Surrogate-model predictions

1. ZnSe in F-43m, Sn hopping via vacancies, zinc-blende, on Zn's site, paired with a vacancy of Zn, charge 0: surrogate HSE06 diffusion barrier 1.7 eV
2. θ-Al2O3, As_O–V_O complex with charge -1: estimated r2SCAN diffusion barrier 4.17 eV
3. rock-salt TiN, N-site Ru with an adjacent N vacancy: surrogate r2SCAN migration enthalpy 3.76 eV
4. zinc-blende AlAs, Sr_Al–V_Al pair in charge state -4: ML-HSE06 kinetic barrier to long-range diffusion 2.27 eV